cubic cadmium sulfide (110)/orthorhombic La3TaO7(001) interface, lattice match 2 by ML-r2SCAN+rVV10 with HSE06 band edges => valence band step from La3TaO7 to CdS 0.86 eV
Sr9La2Fe6O22 (C2) by ML-hybrid DFT (HSE06) => estimated band-gap energy 0.47 eV
NbRh/gallium antimonide (110) metal-semiconductor junction by ML-r2SCAN with HSE06 band edges (remark: this method failed a lab check) => Schottky barrier to the conduction band 0.35 eV
LuScCl6 (P-1) by ML-r2SCAN+rVV10 => formation enthalpy -2.54 eV/atom
AgZn6In (P-1), In–Ag antisite pair, charge: 0 by ML-DFT (r2SCAN) => antisite pair formation energy (nearby sites) 0.04 eV
H-doped Al at 750 K by ML-DFT (r2SCAN) => segregation free energy at grain boundaries (ΔF_seg) -0.18 eV
amorphous Al-Si-Mg-Y-O (cation ratio Al:Si:Mg:Y = 32:31:28:9) by ML-DFT (r2SCAN) (remark: a learned potential made the glass) => formation energy E_f -3.08 eV/atom
TiGe3O8 (P21/c) by ML-DFT (r2SCAN) => bulk modulus K 250 GPa
CuRh6Al5 (Cmmm) by ML-DFT (r2SCAN) => bulk modulus K 215 GPa
monoclinic hafnium trisulfide (001)/cubic silicon(111) interface, lattice match 3 by ML-r2SCAN+rVV10 with HSE06 band edges => valence band step from Si to HfS3 -0.75 eV
interface between amorphous Sc0.6Zr0.4O1.7 and 4H-SiC by ML-r2SCAN with hybrid band edges (remark: a learned potential made the glass; this method failed a lab check) => conduction band discontinuity (barrier for electrons) 0.46 eV
SiPd3Ge4 (Pm) by ML-DFT (r2SCAN) => elastic shear modulus 53 GPa
SrInSnBiWO9 (P1), interstitial W, in the growth that favours it most by ML-r2SCAN with HSE06 band edges (remark: further charges may be stable) => ΔH_f (E_F = E_VBM + E_g/2) 1.85 eV
rhombohedral GST124(0001) with a tetragonal CuAu(001) overlayer by ML-r2SCAN+rVV10 with HSE06 band edges (remark: this method failed a lab check) => Schottky barrier to the conduction band -0.10 eV
Ca5Mg5Se2S8 (Cc), neutral Ca vacancy, Ca-rich by ML-DFT (r2SCAN) => E_form 6.55 eV
amorphous alumina covered by crystalline Mo3ScC4 by ML-DFT (r2SCAN) (remark: a learned potential made the glass) => W_sep (unrelaxed) 1.71 J m⁻²